Machine-learning estimates, not calculations

Crystal; Space group; Case; Method; Remark; Result
ordered Hf₀.₅Zr₀.₅O₂; No. 7; Ca at the Hf position adjacent to Zn at the Zr position (Ca_Hf–Zn_Zr), an ordered alloy; surrogate HSE06; -; E_bind (positive = bound) for (Ca_Hf–Zn_Zr)²⁻ from Ca_Hf²⁻ + Zn_Zr⁰ 0.87 eV
GaP (gallium(III) phosphide); -; Ga monovacancy adjacent to a Be interstitial defect (V_Ga–Beᵢ); ML-HSE06; shallow levels aren't counted; (0/−) defect level below the bottom of the conduction band 2 eV
diamond cubic Si; Fd-3m; N on Si's site next to interstitial Li; ML-HSE06; -; E_bind (positive = bound) for (N_Si–Liᵢ)⁺ from N_Si⁰ + Liᵢ⁺ 0.31 eV
HfO2; Pca21; Ta on Hf's site next to interstitial Mn; ML-HSE06; shallow levels aren't counted; (−/2−) defect level above the top of the valence band 5.11 eV
bulk 2H-tungsten diselenide; -; migration of the Hf interstitial, charge state +2; ML-r²SCAN; -; migration barrier 1.73 eV
MgO; Fm-3m; Se on O's site next to a vacancy of Mg; ML-HSE06; -; E_bind (positive = bound) for EF at the CBM 1 eV
Y3Al5O12; Ia-3d; Ru migration by the interstitial mechanism, garnet, charge +4; ML-estimated r²SCAN; -; migration barrier 1.49 eV
cubic boron arsenide; -; W at the B position adjacent to a B self-interstitial (W_B–Bᵢ); ML-HSE06; shallow levels aren't counted; (0/−) defect level above the top of the valence band 1.7 eV
4H-silicon carbide; No. 186; Al at the Si position adjacent to Te at the C position (Al_Si–Te_C); surrogate HSE06; -; E_bind (positive = bound) for (Al_Si–Te_C)⁺ from Al_Si⁻ + Te_C²⁺ 1.36 eV
GaN (gallium(III) nitride); -; Hf at the Ga position adjacent to S at the N position (Hf_Ga–S_N); estimated HSE06; -; E_bind (positive = bound) for (Hf_Ga–S_N)²⁺ from Hf_Ga⁺ + S_N⁺ -0.75 eV
alpha-quartz SiO2; P3221; Sr on Si's site next to interstitial F; ML-HSE06; -; E_bind (positive = bound) for EF at the CBM -0.62 eV
ZrSiO4; I41/amd; La on Zr's site next to Sn on Zr's site; ML-HSE06; -; E_bind (positive = bound) for (La_Zr–Sn_Zr)⁰ from La_Zr⁰ + Sn_Zr⁰ 0.2 eV
beta-gallium(III) oxide; No. 12; Mg at the Ga position adjacent to Mo at the Ga position (Mg_Ga–Mo_Ga); ML-estimated HSE06; -; E_bind (positive = bound) for (Mg_Ga–Mo_Ga)⁻ from Mg_Ga⁻ + Mo_Ga⁰ 0.02 eV
rutile germania; -; La at the Ge position adjacent to a Mn interstitial defect (La_Ge–Mnᵢ); ML-predicted HSE06; shallow levels aren't counted; (+/0) defect level above the top of the valence band 2.84 eV
rock-salt tantalum monocarbide; -; migration of the Li_C–V_C pair; ML-predicted r²SCAN; -; migration barrier 4.89 eV
CdTe (cadmium telluride); -; S at the Te position adjacent to S at the Te position (S_Te–S_Te); ML-HSE06; -; E_bind (positive = bound) for (S_Te–S_Te)⁰ from S_Te⁰ + S_Te⁰ 0.03 eV